At the ML-r2SCAN+D3 level, amorphous Sb23Si12Te40Se25 (remark: a learned potential made the glass) shows a formation energy of -0.1 eV/atom. According to ML-DFT (r2SCAN), the (001) surface of SrMgZrV4Mo in Pmmn has a work function of 2.7 eV. At the ML-DFT (r2SCAN) level, Ca3Al2N4 in Pnna (T = 300 K) shows an isotopically pure lattice thermal conductivity of 4 W/(m K). At the ML-DFT (r2SCAN) level, ScHgO2 in R-3m shows an electronic permittivity by r2SCAN of 6.5. At the ML-DFT (r2SCAN) level, Be2SiC2 in P63cm shows an electronic permittivity by r2SCAN of 7.0. At the ML-r2SCAN with HSE06 band edges level, an O substitutional on F (O_F) in BaGaF5 in P212121 (remark: further charges may be stable) shows a transition level above valence band (0/-1) of 3.7 eV. According to ML-DFT (r2SCAN), LaNiP2 in P31m has a plasma frequency of 3.4 eV. At the ML model of a dielectric-dependent hybrid with spin–orbit coupling level, a KTa0.25Nb0.75O3/CaSnO3 heterostructure on CaSnO3(001) (remark: this method failed a lab check) shows an electron barrier from the first layer into the second of 1.2 eV.